Estimates from a network trained on simulations for possibly hypothetical materials.

crystal  space group  case  method  remark  result
Sc3RhAs8  R-3, No. 148  -  ML-r2SCAN meta-GGA  -  imaginary part of the interband dielectric function at 5 eV 10
DyYAl2O6  P21/m  interstitial Sn  ML-r2SCAN, against HSE06's band edges  4f levels left out  ionisation energy of the defect's deepest level with respect to the closer band edge 2.8 eV